1. Zn3Hf3O (space group Fd-3m, cubic): ML-r2SCAN meta-GGA plasma frequency 2.14 eV
2. junction between Ge0.96875Si0.03125 and Ge0.40625Si0.59375, (001) orientation, at the in-plane lattice constant of InP: ML-HSE06 + SOC (remark: this method failed a lab check) VBO (Si0.03125Ge0.96875 − Si0.59375Ge0.40625) 0.32 eV